Machine-learning estimates, not calculations

At the ML-r2SCAN+rVV10 level, rhombohedral CaCN₂(011̄2) with a hexagonal La(0001) overlayer (remark: this method failed a lab check: work of separation) shows a work of separation per unit area of 0.82 J/m2.
At the ML-r2SCAN+rVV10 level, I4/mcm Fe2B(001) on Fm-3m RbBr(100) (remark: this method failed a lab check: work of separation) shows a work of separation per unit area of 0.13 J/m2.
At the ML-r2SCAN+rVV10 level, cubic SiC₂N₄(100) with a cubic GaN(100) overlayer shows a work of separation per unit area of 2.55 J/m2.
At the ML-r2SCAN+rVV10 level, P6/mmm MgB2(10-11) on R-3 MgTiO3(0001) (remark: this method failed a lab check: work of separation) shows a work of separation per unit area of 1.16 J/m2.
According to ML-r2SCAN+rVV10, ferroelectric orthorhombic ZrO₂(100) with an orthorhombic Pd₇Se₄(100) overlayer (remark: this method failed a lab check: work of separation) has a work of separation per unit area of 1.1 J/m2.
At the ML-r2SCAN+rVV10 level, cubic Rb₂TeCl₆(111) with a fcc Au(110) overlayer (remark: this method failed a lab check: work of separation) shows a work of separation per unit area of 0.41 J/m2.
At the ML-r2SCAN+rVV10 level, cubic ZrN(100) with a Cu3Au-type PaIr₃(100) overlayer shows a work of separation per unit area of 3.43 J/m2.
According to ML-r2SCAN+rVV10, L10 NbIr(110) with a hexagonal AlB₂(0001) overlayer has a work of separation per unit area of 5.02 J/m2.
At the ML-r2SCAN+rVV10 level, orthorhombic Ta₃N₅(110) with a cubic Ir(111) overlayer (remark: this method failed a lab check: work of separation) shows a work of separation per unit area of 2.2 J/m2.
At the ML-r2SCAN+rVV10 level, orthorhombic ZrGeTe₄(010) with a cubic ScPt(111) overlayer (remark: this method failed a lab check: work of separation) shows a work of separation per unit area of 1.52 J/m2.
At the ML-r2SCAN+rVV10 level, cubic HfRu(100) with a rhombohedral MoB₂(011̄2) overlayer shows a work of separation per unit area of 4.27 J/m2.
At the ML-r2SCAN+rVV10 level, cubic TiRu(111) with a fcc Co(111) overlayer shows a work of separation per unit area of 4.13 J/m2.
According to ML-r2SCAN+rVV10, cubic Hg₃S₂Cl₂(100) with a cubic Si(100) overlayer has a work of separation per unit area of 1.52 J/m2.
At the ML-r2SCAN+rVV10 level, cubic Ge(100) with an orthorhombic Y₃Ge₅(011) overlayer (remark: this method failed a lab check: work of separation) shows a work of separation per unit area of 1.67 J/m2.
According to ML-r2SCAN+rVV10, cubic TiPtGe(100) with a kesterite Cu₂ZnGeTe₄(100) overlayer has a work of separation per unit area of 1.67 J/m2.
According to ML-r2SCAN+rVV10, Cmcm Pd3S(110) on Fd-3m PrPt2(110) has a work of separation per unit area of 3.29 J/m2.